Machine-learning estimates, not calculations

1. rhombohedral lithium tantalate, interstitial iron diffusion, net charge 0: ML-r²SCAN migration barrier 0.79 eV
2. orthorhombic yttrium fluoride, interstitial scandium diffusion, triply positive: ML-r²SCAN migration barrier 1.91 eV